Formula; Theory; Remark; Electron tunneling barrier [eV]
amorphous Lu2H3 on 4H-SiC; ML-r2SCAN with hybrid band edges; "a learned potential made the glass; this method failed a lab check"; -0.02